formula  space group  system  method  remark  result
crystalline Ta₃AlC₄/amorphous Al₂O₃ gate stack, with 2 O/nm² at the interface  -  -  ML-DFT-r2SCAN  a learned potential made the glass; this method failed a lab check  metal gate effective work function 4.6 eV
InOBr  R3m, No. 160  -  ML-G0W0 with spin-orbit coupling  -  estimated bandgap 3.2 eV
Sr₂N₇Br  P2₁/m, No. 11  (001) surface plane  ML-DFT-r2SCAN  -  ionization energy 6.1 eV
a-Ga₀.₁₂Si₀.₁Sb₀.₄₈S₀.₃  -  -  ML-r2SCAN+rVV10  a learned potential made the glass  dens. 4.6 g/cc
Ca2AlPbN  C2/m  -  ML-DFT-HSE06  -  estimated bandgap 0.0 eV
Mg₅N₂S₂  Pbam, No. 55  -  ML-HSE06 with spin-orbit coupling  -  estimated bandgap 3.0 eV
a-Hf₀.₅₆Zr₀.₂₅Ta₀.₁₃Si₀.₀₆O₂.₀₆₅  -  -  ML-r2SCAN with HSE06's shift  a learned potential made the glass; this method failed a lab check  estimated Tauc gap 5.1 eV
Hf₃ZrTc₂  P4/mmm, No. 123  (001) surface plane  ML-DFT-r2SCAN  -  surface formation energy 1.5 J/m²
Ba2MgP2  Cmc21  -  ML-r2SCAN and r2SCAN+rVV10  -  static ε_r 16
In3ZrF7  P1  -  ML-DFT-r2SCAN  -  G 10 GPa
SrGeF₆  R3̄, No. 148  -  ML-r2SCAN+U and HSE06  -  static ε_r 5.4
Ca₅Ag₃ deposited on AlN (0001)  -  -  ML-DFT-r2SCAN  -  interface energy E_int 1.4 J/m²
amorphous W98Ca2 oxynitride with 35% N  -  -  ML-r2SCAN with HSE06's shift  a learned potential made the glass; this method failed a lab check  estimated Tauc gap 3.1 eV
Sr₂NiAuN  P4/mmm, No. 123  -  ML-DFT-r2SCAN  -  G 37 GPa
ML GaTe supported on Ti₂CCl₂  -  -  ML-r2SCAN+rVV10 with HSE06 band edges  this method failed a lab check  φ_Bn 1.1 eV
TlHgAsSe₃  Cmce, No. 64  -  ML-r2SCAN+rVV10  -  bulk elastic modulus 26 GPa
ScCoAs2  P4/nmm  -  ML-DFT-HSE06  -  estimated bandgap 0.0 eV
a-SiO₂/a-HfO₂ heterostructure with a ternary oxide interlayer of 50 cation% Sc and 50 cation% Te  -  -  ML-DFT-r2SCAN  a learned potential made the glass; this method failed a lab check; the HfO2 is largely crystalline  threshold-voltage change (ΔV_TH) -0.48 V
amorphous Si44H56 at 1.769 g/cm³  -  -  ML-r2SCAN+rVV10  a learned potential made the glass  Young's modulus of elasticity 43 GPa
silver hollandite (AgMn₄O₈)  -  (110) surface plane  an ML model of the study of adsorption in HSE06 (starting from r2SCAN's structures)  -  E_ads of OH (HSE06) 1.2 eV
CaGa₂O₄  P4₁22, No. 91  (103) surface plane  ML-DFT-r2SCAN  -  surface formation energy 1.2 J/m²
V₂WO₈  Cm, No. 8  N incorporated on the O sublattice  ML-r2SCAN with HSE06 band edges  further charges may be stable  (+1/0) level relative to the valence band maximum 0.5 eV
Y₅Sn₃S  P6₃/mcm, No. 193  -  ML-r2SCAN+rVV10  -  plasma energy ħω_p 1.6 eV
amorphous B2O3 on InGaSb2  -  -  ML-r2SCAN with hybrid band edges, after melting in r2SCAN  this method failed a lab check  CBO (barrier for electrons) 4.9 eV
amorphous Y72Se28 oxynitride with 8% N  -  -  ML-DFT-r2SCAN  a learned potential made the glass  formation energy E_f -3.0 eV per atom
CuBe₄Ca  F4̄3m, No. 216  -  ML-DFT-PBEsol  -  ρ(300 K) 20 micro-ohm cm
P-3m1 Ta2C(0001) on P21 Te2O5(001)  -  -  ML-r2SCAN+rVV10 with HSE06 band edges  this method failed a lab check  φ_Bn 0.7 eV
MgTiO₃ (101̄4) (ilmenite structure) covered by CuPd (110)  -  -  ML-r2SCAN+rVV10  this method failed a lab check  work of separation W_sep 1.1 J/m²
C8H7BrO  Cc  -  ML-r2SCAN+rVV10  -  hole effective mass m_p* 7 m_e
ThP (100) [Fm3̄m] deposited on CdCl₂ (0001) [R3̄m]  -  -  ML-r2SCAN+rVV10 with HSE06 band edges  this method failed a lab check  φ_Bn 0.1 eV
Zr₆SnSi₂  Immm, No. 71  -  ML-DFT-r2SCAN  -  estimated bandgap 0.0 eV
PtCuSb₄  P2₁/c, No. 14  neutral Sb-site vacancy, Sb-rich  ML-DFT-r2SCAN  -  ΔE_f 1.5 eV